Surrogate-model predictions

CuPd(110) coating on lithium phosphate (010)
functional: surrogate r2SCAN+rVV10
remark: this method failed a lab check: a work of adhesion's change between two substrates
work of separation: 0.8 J/m²

B27-TiB(101)/monoclinic Ga4GeO8(20-1) interface
functional: surrogate r2SCAN+rVV10
remark: this method failed a lab check: work of separation
work of separation: 2.95 J/m²

hexagonal Ti2InN(0001)/fcc copper(100) interface
functional: surrogate r2SCAN+rVV10
work of separation: 4.51 J/m²

P42/mnm CoGa3(001) on Fm-3m MgO(100)
functional: surrogate r2SCAN+rVV10
remark: this method failed a lab check: work of separation
work of separation: 0.72 J/m²

cubic trivanadium silicide (100)/trigonal tin diselenide (0001) interface
functional: surrogate r2SCAN+rVV10
remark: this method failed a lab check: work of separation
work of separation: 3.25 J/m²

Fm-3m HoTe(100) on I4/mcm Hf2Si(001)
functional: surrogate r2SCAN+rVV10
work of separation: 2.13 J/m²

magnesium(0001) coating on yttrium orthovanadate (110)
functional: surrogate r2SCAN+rVV10
remark: this method failed a lab check: a work of adhesion's change between two substrates
work of separation: 0.83 J/m²

Pm-3m RuAl(110) on Immm Na2PtO2(011)
functional: surrogate r2SCAN+rVV10
remark: this method failed a lab check: work of separation
work of separation: 0.81 J/m²

Au(111) on LiF(110) (rock salt structure)
functional: surrogate r2SCAN+rVV10
remark: this method failed a lab check: a work of adhesion's change between two substrates
work of separation: 0.45 J/m²

cubic calcium(110)/hexagonal magnesium(10-11) interface
functional: surrogate r2SCAN+rVV10
work of separation: 1.12 J/m²

Cmcm AgCuS(100) on R-3m MgAl2Se4(0001)
functional: surrogate r2SCAN+rVV10
work of separation: 0.25 J/m²

Pa-3 PdSb2(111) on Fm-3m ScB12(111)
functional: surrogate r2SCAN+rVV10
work of separation: 2.94 J/m²